Learned estimates of DFT results for materials that may not exist (not first-principles results)

Formula, Symmetry, Case, Functional, Migration barrier [eV]
Mn₂Ga₅Re₃Si₅, "R3c, no. 161", "vacancy-mediated silicon self-diffusion, path: the easiest", ML-r²SCAN on a learned potential's paths, 1.39
MgTiVO4, P4122, "Ti migration by the interstitial mechanism, charge: 2, path: the easiest", ML-r²SCAN+U on a learned potential's paths, 1.07